compound & symmetry & method & ideal solar cell efficiency for a 0.5 μm thick absorber with direct absorption only [%] \\
\hline
CaLaMgNbO$_{6}$ & Pc & ML-r²SCAN+U shifted to the HSE06 gap & 0.0 \\
MnVPO6 & P-31c & ML-r²SCAN+U shifted to the HSE06 gap & 24.4 \\
Na5Sr7Ca7Zr7InO32 & P3m1 & ML-r²SCAN shifted to the HSE06 gap & 0.0 \\
Na3ICl2 & P-3m1 & ML-r²SCAN+rVV10 shifted to the HSE06 gap & 0.2 \\
ZnGeF$_{6}$ & R$\bar{3}$m & ML-r²SCAN shifted to the HSE06 gap & 0.0 \\
SrCdTeSe & R3m & ML-r²SCAN shifted to the HSE06 gap with spin–orbit coupling & 21.9 \\
Cs2NpO2Br4 & C2/m & ML-r²SCAN+rVV10 shifted to the HSE06 gap & 1.5 \\
Pu(AlH$_{4}$)$_{3}$ & Fm$\bar{3}$c & ML-r²SCAN shifted to the HSE06 gap & 3.5 \\
KInSb & C2/m & ML-r²SCAN+rVV10 shifted to the HSE06 gap & 15.0 \\
monoclinic CMn2Si12 & No. 15 & ML-r²SCAN shifted to the HSE06 gap & 19.8 \\
Sn$_{3}$Pb$_{2}$SO$_{8}$ & Pm & ML-r²SCAN shifted to the HSE06 gap & 2.3 \\
CsNa$_{2}$PO$_{4}$ & I$\bar{4}$2m & ML-r²SCAN shifted to the HSE06 gap & 0.0 \\
K$_{2}$CTeO$_{6}$ & Fm$\bar{3}$m & ML-r²SCAN shifted to the HSE06 gap & 0.9 \\
CoAlTe$_{3}$ & Pnma & ML-r²SCAN shifted to the HSE06 gap & 20.9 \\
RuAs$_{2}$(Se$_{2}$S$_{7}$)$_{3}$ & P2$_{1}$/c & ML-r²SCAN shifted to the HSE06 gap & 20.9 \\
Na$_{6}$GeBr$_{8}$ & Fm$\bar{3}$m & ML-r²SCAN shifted to the HSE06 gap with spin–orbit coupling & 0.1 \\
K2Rb4Na3Yb3F18 & P212121 & ML-r²SCAN shifted to the HSE06 gap & 0.0 \\
Fr$_{3}$Cs$_{2}$H$_{5}$I$_{12}$Cl$_{18}$ & I$\bar{4}$ & ML-r²SCAN+rVV10 shifted to the HSE06 gap & 6.1 \\
CaAl4GeSb4 & P1 & ML-r²SCAN+rVV10 shifted to the HSE06 gap & 17.8 \\
Bi2Cr3O12 & Fddd & ML-r²SCAN shifted to the HSE06 gap & 4.1 \\
C$_{4}$Ca$_{4}$BrCuO$_{4}$PS & P2$_{1}$/c & ML-r²SCAN+rVV10 shifted to the HSE06 gap & 7.1 \\
PbFe$_{3}$(CrO$_{4}$)(SO$_{4}$)(OH)$_{6}$ & R3m & ML-r²SCAN+U shifted to the HSE06 gap & 1.0 \\
orthorhombic Na2PrCl5 & No. 62 & ML-r²SCAN+rVV10 shifted to the HSE06 gap & 0.0 \\
RbKAs$_{2}$O$_{4}$ & C2 & ML-r²SCAN shifted to the HSE06 gap & 0.0 \\